Predictions of a model fitted to DFT for real and hypothetical materials (not first-principles results)

Calculations on I4/mmm Mn2Au(001) on Fm-3m KF(100) with ML-r2SCAN+rVV10 (remark: this method failed a lab check) yield an ideal work of separation (W<sub>sep</sub>) of 0.4 J/m².

Calculations on P31c Si3N4(10-10) on Pm-3m BaSnO3(110) with ML-r2SCAN+rVV10 (remark: this method failed a lab check) yield an ideal work of separation (W<sub>sep</sub>) of 3.1 J/m².

Calculations on ZrS<sub>3</sub>(001) (P2<sub>1</sub>/m) grown on MnTe(10-10) (P6<sub>3</sub>/mmc) with ML-r2SCAN+rVV10 (remark: this method failed a lab check) yield an ideal work of separation (W<sub>sep</sub>) of 0.2 J/m².

With ML-r2SCAN+rVV10, we obtain for NaO(10-10) (P-62m) grown on TiC(100) (Fm-3m) (remark: this method failed a lab check) an ideal work of separation (W<sub>sep</sub>) of 1.6 J/m².